Machine-learning estimates, not calculations

Si in Fd-3m, migration of interstitial Ta, diamond-cubic, charge +3 by surrogate HSE06 => diffusion barrier 1.96 eV
bixbyite In2O3, Ta_In + V_In complex, q = -1 by ML-r2SCAN => migration energy 3.14 eV
anatase TiO2, Si interstitial [+2] by surrogate r2SCAN => migration barrier 1.35 eV
CoSi2, Pt(Si) diffusing via V(Si), fluorite-type by surrogate r2SCAN => diffusion barrier 2 eV
AlAs in F-43m, interstitially diffusing He in the 0 charge state, zinc-blende by ML-predicted r2SCAN => migration barrier 0.86 eV
monoclinic ZrO2, mobile interstitial Mn in the +1 charge state by estimated r2SCAN => activation energy for migration 2.86 eV
GaN in P63mc, Li_Ga–V_Ga pair with charge -5, wurtzite by ML-estimated HSE06 => activation energy for migration 1.87 eV
Ir in Fm-3m, Nb migration by the vacancy mechanism, fcc, on Ir's site, paired with a vacancy of Ir by ML-predicted r2SCAN => energy barrier for diffusion (excluding formation) 2.47 eV
GaSb, Re substituting Ga and migrating via a Ga vacancy in charge state +2, zinc-blende by ML-predicted r2SCAN => migration barrier 1.79 eV
GeO2 in P3121, -1 state of diffusing Sb interstitials, α-quartz by ML-estimated r2SCAN => hopping barrier for long-range diffusion 1.18 eV
TiN in Fm-3m, niobium migration by the vacancy mechanism, rock-salt, on N's site, paired with a vacancy of N by surrogate r2SCAN => migration barrier 4.02 eV
AlN, interstitial Br atoms with charge +3, wurtzite by ML-HSE06 => migration barrier 2.08 eV
ZnS in F-43m, +2 state of interstitial Mo, zinc-blende by ML-r2SCAN => activation energy for migration 0.97 eV
MgO in Fm-3m, S migration by the interstitial mechanism, rock-salt, charge -2 by ML-predicted r2SCAN => diffusion barrier 1.86 eV
SiC, S_Si–V_Si complex in charge state +2, 4H by surrogate r2SCAN => rate-limiting migration barrier 5.93 eV
zinc-blende ZnTe, H on interstitial sites [-1] by ML-estimated r2SCAN => migration barrier 0.86 eV